Estimates from a network trained on simulations

ML-r2SCAN+rVV10 run on Zr5S4 (I4/m) finished: plasma frequency = 2.77 eV
ML-DFT-r2SCAN run on Ta2Nb3Mo2 (I4/mmm) finished: plasma frequency = 6.99 eV
ML-DFT-r2SCAN run on Mg20Ti3Cu2Pd5 (I4/mmm) finished: plasma frequency = 2.90 eV
ML-DFT-r2SCAN run on PdTiS2 (R-3m) finished: plasma frequency = 2.11 eV
ML-r2SCAN+rVV10 run on Y2CoNi (R3m) finished: plasma frequency = 2.61 eV
ML-DFT-r2SCAN run on ScMgPt (Pnma) finished: plasma frequency = 3.65 eV
ML-DFT-r2SCAN run on La2NiIr3P4 (Im-3) finished: plasma frequency = 2.84 eV
ML-r2SCAN, from the Fermi surface run on Hf4Mn3Ni (P2/m) finished: mean plasma frequency = 2.59 eV